These calculated values have been blurred a little, so none is exact

When the N_O-Y_Hf pair in HfSiO4 (I41/amd) is calculated with approximate HSE06, the binding energy at E_F = the conduction band's bottom is -0.89 eV.
We ran approximate HSE06 on C on O's site next to Sr on Hf's site in monoclinic HfO2 (P21/c) and found that its transition level for -3/-4 relative to the VBM is 4.33 eV.
When Bi on Si's site next to Pt on Si's site in silicon is calculated with approximate HSE06 (remark: Bi_Si–Pt_Si(-1) has rearranged away from the named sites), the pair binding energy for a Fermi level at the conduction band's bottom is 0.81 eV.
We ran approximate HSE06 on a Ti atom occupying a Ga site next to Zn replacing a Ga atom in β-Ga2O3 and found that its energy of the +2/+1 transition above the valence band top is 0.7 eV.
We ran approximate HSE06 on interstitial H and H at an interstitial site side by side in Si2N2O (Cmc21) and found that its association energy for H_i(-1) + H_i(+1) → H_i–H_i(0) is 3.41 eV.
We ran approximate HSE06 on an O_C substitution paired with an oxygen atom occupying a carbon site in 4H-SiC and found that its E(+2/0) − E_VBM is 2.57 eV.
We ran approximate HSE06 on the nearest-neighbour configuration of the C_i defect and Al on the C sublattice in C (Fd-3m) (remark: Al_C–C_i(+2) has rearranged away from the named sites) and found that its position of the +2/0 level above the VBM is 1.11 eV.
We ran approximate HSE06 on Si on Al's site next to a vacancy of Al in wurtzite AlN and found that its (0/-1) level measured from the valence band maximum is 2.25 eV.
When Hf on Y's site next to Zr on Y's site in cubic Y2O3 (Ia-3) is calculated with approximate HSE06, the charge-neutral pair binding energy is 0.03 eV.
We ran approximate HSE06 on a missing N atom beside Ca substituting for Ga in wurtzite GaN and found that its energy released by the reaction Ca_Ga(0) + v_N(+2) → Ca_Ga–v_N(+2) is 1.98 eV.
We ran approximate HSE06 on La occupying one Zr site directly beside one W atom in place of a host Hf atom in Hf0.5Zr0.5O2 in hafnia's polar orthorhombic form, with Hf and Zr in alternate (001) planes and found that its location of ε(0/-1) above the valence band edge is 3.38 eV.
We ran approximate HSE06 on a vacancy of La next to a vacancy of O in rhombohedral LaAlO3 (R-3c) and found that its -2/-3 level, VBM-referenced is 4.28 eV.
We ran approximate r2SCAN on Co interstitial with charge 0 in MgO (Fm-3m) (rock-salt, unpaired electrons: 1) and found that its kinetic barrier to long-range diffusion (in all three dimensions) is 0.24 eV.
We ran approximate HSE06 on substitutional Zr on the In sublattice next to a vacant O site in bixbyite In2O3 (Ia-3) and found that its binding energy of the neutral pair is -0.74 eV.
We ran approximate HSE06 on interstitial H next to interstitial H in cuprite Cu2O and found that its binding energy for E_F pinned at the valence band's top is 0.2 eV.
We ran approximate HSE06 on the 1NN complex of the Cu-on-Ga substitution with the S-on-As substitution in zinc-blende GaAs and found that its energy released by the reaction Cu_Ga(-2) + S_As(+1) → Cu_Ga–S_As(-1) is 0.91 eV.
We ran approximate HSE06 on the O_N substitutional defect next to the C_B substitutional defect in h-BN and found that its defect-pair binding energy for C_B(0) + O_N(+1) → C_B–O_N(+1) is -0.55 eV.
When Ga at a site normally held by Al and Zr substituting for Al on neighbouring sites in α-Al2O3 (R-3c) is calculated with approximate HSE06 (remark: some electrons of Ga_Al–Zr_Al(-2) may be the host's own; some electrons of Ga_Al(-2) may be the host's own), the association energy for Ga_Al(-2) + Zr_Al(0) → Ga_Al–Zr_Al(-2) is 0.97 eV.
When O on F's site next to interstitial H in fluorite CaF2 is calculated with approximate HSE06, the complex binding energy, O_F(0) + H_i(+1) → O_F–H_i(+1) is 0.5 eV.
When a complex of F substituting for O and a missing O atom in monoclinic ZrO2 is calculated with approximate HSE06, the binding energy (positive if they attract) (F_O(0) + v_O(-1) → F_O–v_O(-1)) is 0.34 eV.
When the Be_B-C_As pair in cubic BAs is calculated with approximate HSE06, the charge-conserving binding energy for Be_B(-1) + C_As(-1) + h⁺ → Be_B–C_As(-1) is 0.62 eV.
We ran approximate HSE06 on B migration by the interstitial mechanism in CdTe (F-43m) (zinc-blende, charge +1) and found that its rate-limiting migration barrier (in all three dimensions) is 0.97 eV.
When Si_i(+4) in La2O3 (hexagonal) is calculated with approximate r2SCAN (remark: The lowest form's or the saddle's largest moves, in the smaller cell and then in HSE06, add up to over 0.8 Å, so HSE06's value is less sure), the hopping barrier for long-range diffusion (within the (0 0 1) plane) is 2.61 eV.
When the Mg_Ti-V_O pair in tetragonal SrTiO3 is calculated with approximate HSE06 (remark: sensitive to the host's soft mode; the perfect host can distort, which the reference lacks; the host may rearrange around Mg_Ti–v_O(+2)), the position of the +2/0 level above the VBM is 0.61 eV.